ML-r2SCAN meta-GGA predicts that the boron (011) surface (Cmcm, No. 63) (from the bulk band edges) has an ionisation energy of 5.24 eV.
ML-r2SCAN meta-GGA predicts that a neutral barium-site vacancy (V(Ba)) in Ba2AlSn2 (C2/m, No. 12) (barium chemical potential at its upper limit) has a defect formation enthalpy ΔHf of 2.31 eV.